Estimated by a model fitted to DFT

surrogate HSE06 gives a complex of antimony replacing a silicon atom and a N_i interstitial in α-quartz SiO2 [P3221] (remark: shallow levels aren't counted) a +2/+1 thermodynamic level (from VBM) of 0.83 eV.
ML-estimated HSE06 gives a nearest-neighbor pair of interstitial N and Re substituting for Mo in bulk 2H-MoS2 (remark: shallow levels aren't counted) a +2/+1 level, VBM-referenced of 0.04 eV.
ML-predicted HSE06 predicts that a nearest-neighbor pair of In in place of one Zr atom and Al replacing a Zr atom in monoclinic ZrO2 (remark: shallow levels aren't counted) has an energy of the 0/-2 transition above the valence band top of 1.51 eV.
estimated HSE06 predicts that the Sb_Mg substitutional defect with a single P atom replacing O as its nearest neighbour in rock-salt MgO (remark: shallow levels aren't counted) has a (+4/+3) level measured from the valence band maximum of 0.69 eV.
ML-HSE06 predicts that a nearest-neighbor pair of Sn at a Ce site and Hf substituting for Ce in fluorite CeO2 (remark: shallow levels aren't counted) has a (+1/0) level measured from the valence band maximum of 0.8 eV.
ML-predicted HSE06 gives a nearest-neighbor pair of a missing Hf atom and C replacing an O atom in hafnon, HfSiO4 (remark: shallow levels aren't counted) a ε(0/-2) above the valence band maximum of 3.26 eV.
ML-HSE06 gives Si in place of one O atom beside a Sc_Ge substitution in quartz-type GeO2 (remark: shallow levels aren't counted) a transition level above valence band (-1/-2) of 4.91 eV.
ML-predicted HSE06 predicts that N replacing a Ge atom next to Pd substituting for Ge in diamond-cubic Ge (remark: shallow levels aren't counted) has a (+1/0) level measured from the valence band maximum of 0.13 eV.
ML-HSE06 gives substitutional C on the Hf sublattice next to Re in place of one Hf atom in HfO2 [Pca21] (remark: shallow levels aren't counted) a +4/+3 ionization level above the VBM of 0.33 eV.
ML-predicted HSE06 gives a complex of zinc on the hafnium site and a vacant zirconium site in Hf0.5Zr0.5O2 in hafnia's polar orthorhombic form, with Hf and Zr in alternate (001) planes (remark: shallow levels aren't counted) a -1/-2 thermodynamic level (from VBM) of 1.47 eV.
estimated HSE06 gives the B_Ga-Zn_Ga pair in β-Ga2O3 (remark: shallow levels aren't counted) a location of ε(+1/0) above the valence band edge of 0.77 eV.
ML-HSE06 gives a complex of Mg in place of one Sn atom and Sr replacing a Sn atom in rutile SnO2 (remark: shallow levels aren't counted) a E(0/-1) − E_VBM of 1.19 eV.
ML-HSE06 predicts that the first-neighbour pair formed by C at a site normally held by O and a vacancy left by a missing Al atom in α-Al2O3 (remark: shallow levels aren't counted) has a transition level for -1/-3 relative to the VBM of 4.65 eV.
surrogate HSE06 predicts that a nearest-neighbor pair of a nitrogen atom at an interstitial site and zirconium at a gallium site in wurtzite GaN [P63mc] (remark: shallow levels aren't counted) has a position of the +1/0 level above the VBM of 1.7 eV.
ML-HSE06 gives O on C's site next to interstitial Li in 4H-SiC (remark: shallow levels aren't counted) a transition level for 0/-1 relative to the VBM of 3.11 eV.
ML-estimated HSE06 predicts that a complex of the Si vacancy and a Li_i interstitial in orthorhombic Si2N2O (remark: shallow levels aren't counted) has a position of the 0/-1 level above the VBM of 1.62 eV.